Estimated by a model fitted to DFT

{"formula": "HfZrO4", "sg": "Pc", "case": "Hf at an interstitial site next to a single Zn atom replacing Hf, an ordered alloy", "xc": "ML-predicted HSE06", "pair binding energy (Zn_Hf(-2) + Hf_i(0) → Zn_Hf–Hf_i(-2)) [eV]": 1.51}
{"formula": "zinc-blende AlAs", "case": "extra Li atom between lattice sites as a nearest neighbour of the F-on-As substitution", "xc": "ML-predicted HSE06", "binding energy at E_F = mid-gap [eV]": 0.57}